Estimates, from a fitted model

ML-estimated bandgap [eV]:
VH2I3O11: 2.61
La0.48Nd0.48GaO3: 4.49
Eu2Hg3Si2Te10Be: 1.22
R-3m Bi0.5Sb1.5Te2Se: 0.25
Al6MgSr2O12: 6.74
Gd3In0.8Rb0.2S6: 2.27
Tl18Te3Pb2I16: 1.67
Ge3P11: 1.09
CrC2I2O11: 2.69
ZrSc2S5: 1.70
ZnTe0.9S0.1: 2.20
Cr1.96O3Se0.04: 3.09
Mo0.82W0.18S0.58Se1.42: 1.65
Nd0.1Tb1.9O3: 4.64
Pt0.96Pd0.04O2: 1.30
PtAgAlSe4: 1.12
Li2CdSiSe4: 2.82
Si2Se3: 2.47
Li2ZnGe2S6: 3.33
Ni6Ge6O24H12: 4.07
PdCuY2O6: 1.57
Imma Cu3Se2I2: 1.26
Rb4Ag4Mo5Se2O23: 2.96
Si0.0414Au0.0046Ge0.945Sn0.009: 0.69
EuS0.92O0.08: 1.59
PdCs2Se10: 1.43
Ga0.85Al0.15Sb: 0.89
Eu0.97Ba0.03Te: 2.12
SmSeClO2.7Te0.3: 3.84
Cs3.2Rb0.8Bi2CdCl12: 3.21
Rb4SnPb3I12: 1.53
MnNdNO: 1.24